All values below are estimates from a machine-learned model of what the named method would give, not calculations or measurements. Some random noise has been added.

This section concerns one Au atom in an interstitial position next to the W_i defect in CeO2, whose association energy (energy released on pairing, with all species neutral) in surrogate HSE06 is 1.8 eV.
For reference, the surrogate HSE06 defect-pair binding energy for SnO2 with Sb on the O sublattice sitting right next to the Pd_Sn substitutional defect (remark: all defects neutral) is 2.8 eV.
The entry for a vacancy left by a missing Ce atom in the first coordination shell of As substituting for O in fluorite CeO2 records the surrogate HSE06 complex binding energy (sum of the two neutral formation energies minus that of the neutral pair) as about 5.5 eV.
Turning to Cu at a site normally held by Zn adjacent to a single S atom replacing O in wurtzite ZnO, the surrogate HSE06 binding energy (cost of moving the two defects far apart, all species neutral) amounts to 0.81 eV.
